Ba12B6Sn (Im-3) by ML-r²SCAN => spectral position of the reflectivity minimum 516 nm